Compound, Symmetry, Method, Estimated absorption onset relative to the band gap [eV]
K3AsS4, Pnma, ML-r2SCAN+rVV10 shifted to the HSE06 gap, 0.241
Mg2InSbO6, R3, ML-r2SCAN shifted to the HSE06 gap, 0.208
CsSb(VO4)2, P-3, ML-r2SCAN shifted to the HSE06 gap, 0.123
Cs3AcSb2O6, P-3m1, ML-r2SCAN+rVV10 shifted to the HSE06 gap, 0.161
Cs3RbTi2Pb2O8, P1, ML-r2SCAN shifted to the HSE06 gap, 0.118
RbAgPuSe3, Pmn21, ML-r2SCAN+rVV10 shifted to the HSE06 gap, 0.209
Sr2CaMoO6, P21/c, ML-r2SCAN shifted to the HSE06 gap with spin–orbit coupling, 0.236
C16H11BrF2O2, P-1, ML-r2SCAN+rVV10 shifted to the HSE06 gap, 0.049
CaMgP2S6, R3, ML-r2SCAN+rVV10 shifted to the HSE06 gap, 0.137
BaCa2Zr2O7, Imm2, ML-r2SCAN shifted to the HSE06 gap, 0.477
Ba2Zn5F14, C2/c, ML-r2SCAN shifted to the HSE06 gap, 0.911
KMgPS4, P21/m, ML-r2SCAN+rVV10 shifted to the HSE06 gap, 0.482
NiTi4V7O28, R3, ML-r2SCAN shifted to the HSE06 gap, 0.097
AlSiO3, P-31m, ML-r2SCAN shifted to the HSE06 gap, 0.262
In2Ba2NpO6, C2/m, ML-r2SCAN shifted to the HSE06 gap, 0.287
Li2ScNpO6, R3, ML-r2SCAN shifted to the HSE06 gap, 0.129